A fitted model's guesses for possibly hypothetical materials (not calculations):

Calculations on a cubic InAs (110)/rhombohedral AlF3 (10-14) junction with ML-r2SCAN+rVV10 with HSE06 band edges yield a valence band offset ΔEv (positive if lower in AlF3) of 6.70 eV. Calculations on Cmcm InI(111) on P-43m Cu3TaS4(100), fit 2 with ML-r2SCAN+rVV10 with HSE06 band edges yield a valence band offset ΔEv (positive if lower in Cu3TaS4) of 1.02 eV. Calculations on an orthorhombic perovskite BaTiO3 (100)/rhombohedral B6As (10-11) junction with ML-r2SCAN+rVV10 with HSE06 band edges yield a valence band offset ΔEv (positive if lower in B6As) of -0.88 eV. With ML-r2SCAN+rVV10 with HSE06 band edges, we obtain for a cubic Li2S (111)/cubic AlSb (110) junction a valence band offset ΔEv (positive if lower in AlSb) of -1.39 eV.